{"compound": "CaMn4Bi5", "space_group": "Immm", "method": "ML-r²SCAN+rVV10", "imaginary part of the interband dielectric function at 1.25 eV": 24.6}